SrHf<sub>3</sub>H<sub>2</sub>N<sub>3</sub>Cl<sub>7</sub> (Pc, #7); ML-r2SCAN+SOC; conduction-band spin splitting: 3.5 meV
MoH<sub>20</sub>Se<sub>30</sub>S<sub>10</sub> (P-1, #2); ML-r2SCAN+SOC; conduction-band spin splitting: 0.0 meV